Surrogate-model predictions

Within surrogate HSE06, I at an O site paired with an O_i interstitial in monoclinic HfO2 (P21/c) is found to have a binding energy evaluated at the conduction band's bottom of 0.62 eV.